Approximate values from a learned model for possibly hypothetical materials:

ML-r²SCAN with HSE06's shift run on amorphous As13Bi10Se77 (remark: a learned potential made the glass; this method failed a lab check) finished: estimated Tauc optical gap = 1.37 eV
ML-r2SCAN meta-GGA run on germanium(IV) sulfide (GeS₂) in P3₁21, trigonal finished: static dielectric constant ε_0 = 7.7
ML-r2SCAN meta-GGA run on Zr4BiNi3 in R-3m, (10-17) surface finished: specific surface energy = 1.33 J/m²
ML-r2SCAN meta-GGA run on CrNb4Sb4 in I4/m, (120) surface finished: specific surface energy = 0.84 J/m²
ML-r²SCAN+rVV10 run on amorphous 26.6Bi₂O₃·33.6TiO₂·13.3Ta₂O₅·26.6PbO (remark: a learned potential made the glass) finished: Young's modulus (Y) = 57 GPa
ML-r²SCAN+rVV10 run on Tl₂Zn₃Te₄ in Ibam, orthorhombic finished: estimated band gap = 1.13 eV
ML-r2SCAN meta-GGA run on Mg in P4132, dilute Sc solute finished: ΔH_sol (elemental solute reference) = 0.20 eV
ML-r2SCAN meta-GGA run on high carnegieite (NaAlSiO₄) finished: static dielectric constant ε_0 = 5.11